Estimates, from a fitted model

Table. ML-estimated thermal conductivity [W/(m K)].
Ge$_3$NiP$_4$ is 8.5
H2BeAg0.01C0.99SeO3F is 1.80
Au0.85Al0.15I3 is 0.51
Cs$_{0.1}$Na$_{1.9}$O is 3.73
Ce(CuAs)2 is 3.68
PtSe is 11.3
Co$_3$NdO$_9$Ru$_2$ is 3.05
As$_2$BeGe is 37.1